Machine-learning estimates.

ML-r2SCAN meta-GGA run on orthorhombic Ga3RhZr3 [Cmcm] finished: shear modulus = 64 GPa
ML-r2SCAN meta-GGA run on monoclinic NiCs3As2P [P21/m], at a temperature of 300 K finished: lattice thermal conductivity without isotope scattering = 0.47 W m-1 K-1
ML-r2SCAN meta-GGA run on trigonal Sr3O2I [P-3m1] finished: intrinsic resistivity at 300 K = 59 μΩ·cm
ML-r²SCAN+rVV10 run on cuprite Cu2O(111) on top of hexagonal Nb2AlC(0001) (remark: this method failed a lab check) finished: interfacial work of separation = 4.27 J m⁻²
ML-r²SCAN+rVV10 run on hexagonal In4Ir2Sc3 [P-6] finished: shear modulus = 52 GPa
ML-r2SCAN meta-GGA run on Mg on an O-terminated diamond(110) substrate finished: interface energy E_int = -2.46 J m⁻²
ML-r²SCAN with HSE06 band edges run on Zr3Cu4Si2 on a Si(110) substrate (remark: this method failed a lab check) finished: electron injection barrier = 0.28 eV
ML-r2SCAN meta-GGA run on ErPt2Au3 [P6/mmm] finished: shear modulus = 50 GPa